Approximate values from a learned model for real and hypothetical materials (not first-principles results).

1. hexagonal AlN(11-20) on a rhombohedral NaInS2(10-14) substrate: ML-r2SCAN+rVV10 with HSE06 band edges valence offset (film less substrate) -0.1 eV
2. P-3m1 Ba5Nb4O15(0001) on Pbcm PbO(100): ML-r2SCAN+rVV10 with HSE06 band edges valence offset (film less substrate) -0.8 eV
3. cubic BaF2(110) on a cubic PbS(100) substrate, fit 3: ML-r2SCAN+rVV10 with HSE06 band edges valence offset (film less substrate) -5.0 eV
4. P312 SrGeTeO6(0001) on F-43m GaAs(110): ML-r2SCAN+rVV10 with HSE06 band edges valence offset (film less substrate) -0.8 eV
5. cubic KMnF3(111) on an antifluorite Mg2Si(110) substrate, fit 3: ML-r2SCAN+rVV10 with HSE06 band edges valence offset (film less substrate) -3.0 eV
6. rhombohedral RbLuSe2(0001) on a cubic Si(100) substrate, fit 2: ML-r2SCAN+rVV10 with HSE06 band edges valence offset (film less substrate) 0.2 eV
7. tetragonal SnO2(110) on an orthorhombic La2TiO5(001) substrate: ML-r2SCAN+rVV10 with HSE06 band edges valence offset (film less substrate) -0.6 eV
8. hexagonal MoS2(0001) on a tetragonal Si3Ge(110) [diamond structure (100)] substrate, fit 2: ML-r2SCAN+rVV10 with HSE06 band edges valence offset (film less substrate) -0.4 eV
9. Fm-3m BaTe(100) on Fm-3m Na2Se(111): ML-r2SCAN+rVV10 with HSE06 band edges valence offset (film less substrate) 0.7 eV
10. F-43m ScAuSn(100) on F-43m BeS(100), fit 3: ML-r2SCAN+rVV10 with HSE06 band edges valence offset (film less substrate) 2.8 eV
11. Cmcm Gd3NbO7(100) on F-43m GaP(110), fit 2: ML-r2SCAN+rVV10 with HSE06 band edges (remark: 4f levels left out) valence offset (film less substrate) -2.8 eV
12. P-3m1 SrMg2As2(10-11) on I-42d AgGaSe2(103): ML-r2SCAN+rVV10 with HSE06 band edges valence offset (film less substrate) 0.6 eV
13. orthorhombic Ag2SiO3(001) on a γ-AgI(110) substrate: ML-r2SCAN+rVV10 with HSE06 band edges valence offset (film less substrate) -0.4 eV
14. hexagonal BeO(10-10) on a cubic MgAl2O4(100) substrate: ML-r2SCAN+rVV10 with HSE06 band edges valence offset (film less substrate) 0.8 eV
15. Cmc21 Rb2S3(010) on I4mm BaSrTi2O6(110) [perovskite (100)]: ML-r2SCAN+rVV10 with HSE06 band edges valence offset (film less substrate) 1.7 eV
16. trigonal Ho2O2Se(0001) on a cubic TbNiSb(100) substrate: ML-r2SCAN+rVV10 with HSE06 band edges (remark: 4f levels left out) valence offset (film less substrate) -1.7 eV
17. PbFCl-type CaHBr(001) on a triclinic In4Sn3O12(01-1) substrate: ML-r2SCAN+rVV10 with HSE06 band edges valence offset (film less substrate) 0.7 eV
18. orthorhombic KO(111) on a cubic HfO2(111) substrate: ML-r2SCAN+rVV10 with HSE06 band edges valence offset (film less substrate) 4.1 eV
19. cubic CdTe(110) on a perovskite PrScO3(100) substrate: ML-r2SCAN+rVV10 with HSE06 band edges (remark: 4f levels left out) valence offset (film less substrate) 2.2 eV
20. cubic K2PdCl6(100) on an orthorhombic Sr2Nb2O7(010) substrate: ML-r2SCAN+rVV10 with HSE06 band edges valence offset (film less substrate) 0.0 eV
21. Pnma Sr3SiO(001) on Pmc21 AlGaN2(010) [wurtzite (10-10)]: ML-r2SCAN+rVV10 with HSE06 band edges valence offset (film less substrate) 2.9 eV
22. cubic RbCl(110) on a layered LiNbO2(0001) substrate: ML-r2SCAN+rVV10 with HSE06 band edges valence offset (film less substrate) -4.7 eV
23. Pm-3m BaZrO3(100) on R-3m KErS2(10-14): ML-r2SCAN+rVV10 with HSE06 band edges (remark: 4f levels left out) valence offset (film less substrate) -1.9 eV
24. trigonal GeO2(01-11) on a cubic Bi2Sn2O7(110) substrate: ML-r2SCAN+rVV10 with HSE06 band edges valence offset (film less substrate) -1.6 eV
25. hexagonal GaS(0001) on a rhombohedral LaCuO2(01-12) substrate: ML-r2SCAN+rVV10 with HSE06 band edges valence offset (film less substrate) -0.6 eV
26. cubic Rb2Se(110) on a tetragonal CuAlS2(101) substrate, fit 2: ML-r2SCAN+rVV10 with HSE06 band edges valence offset (film less substrate) 0.0 eV
27. orthorhombic FeP2(101) on a tetragonal BaO2(110) substrate: ML-r2SCAN+rVV10 with HSE06 band edges valence offset (film less substrate) 1.3 eV
28. tetragonal Cu2CdSnS4(001) on a monoclinic InGa3N4(010) [wurtzite (11-20)] substrate: ML-r2SCAN+rVV10 with HSE06 band edges valence offset (film less substrate) 0.3 eV
29. F-43m CdTe(110) on Pnma SrCaSi(001): ML-r2SCAN+rVV10 with HSE06 band edges valence offset (film less substrate) -1.1 eV
30. Fm-3m Ar(111) on I4/mmm OsAl2(001), fit 2: ML-r2SCAN+rVV10 with HSE06 band edges valence offset (film less substrate) -6.8 eV
31. P-43m Cu3TaTe4(110) on P-3m1 La2O3(01-11), fit 2: ML-r2SCAN+rVV10 with HSE06 band edges valence offset (film less substrate) 2.0 eV
32. tetragonal Rb2HgO2(001) on a cubic SrO(100) substrate: ML-r2SCAN+rVV10 with HSE06 band edges valence offset (film less substrate) -0.3 eV